{"formula": "Cs3GeSe3", "sg": "C2/c", "xc": "ML-r2SCAN+rVV10", "lattice contribution to the thermal conductivity at 300 K (directional average, single isotope per element, r2SCAN + BTE) [W/m·K]": 0.34}
{"formula": "(100) RuSTe surface", "sg": "P213", "xc": "ML-r2SCAN+rVV10", "ionization potential [eV]": 5.02}
{"formula": "manganese tetraphosphide (MnP4)", "sg": "P-1", "case": "silicon replacing phosphorus (Si_P)", "xc": "ML-r2SCAN with HSE06 band edges", "remark": "further charges may be stable", "charge-state transition level (+/0) referenced to the VBM [eV]": 0.19}
{"formula": "(310) body-centered cubic vanadium surface", "xc": "ML-r2SCAN+rVV10", "E_vac − E_F [eV]": 3.93}
{"formula": "ordered Ba1.5Sr1.5SbN", "sg": "P63/mmc", "case": "tin replacing antimony (Sn_Sb)", "xc": "ML-r2SCAN+rVV10 with HSE06 band edges", "remark": "further charges may be stable", "acceptor ionization energy (0/−) [eV]": 0.43}
{"formula": "(010) O6Pd2SeW surface", "sg": "Pm", "xc": "ML-r2SCAN+rVV10", "specific surface energy [J/m^2]": 0.88}
{"formula": "Co5CuZr6", "sg": "Immm", "xc": "ML-r²SCAN", "plasma frequency [eV]": 3.73}
{"formula": "As2Co2Ni5P2Ti5", "sg": "P1", "xc": "ML-r²SCAN", "plasma frequency [eV]": 1.16}
{"formula": "CuSrO2", "sg": "C2/c", "case": "(001) surface", "xc": "ML-r²SCAN", "specific surface energy [J/m^2]": 0.77}
{"formula": "Ta2Se–1L-ZrS2 interface", "xc": "ML-r2SCAN+rVV10", "unrelaxed W_sep [J/m^2]": 0.43}
{"formula": "Mn2NiO6Se2Sr5", "sg": "I-4m2", "case": "strontium–nickel anti-site defect pair, charge: 0", "xc": "ML-r2SCAN+U", "total energy change on exchanging the positions of two nearby atoms [eV]": 3.99}
{"formula": "C4Sc2Ta3", "sg": "C2/m", "xc": "ML-r²SCAN", "shear modulus [GPa]": 153}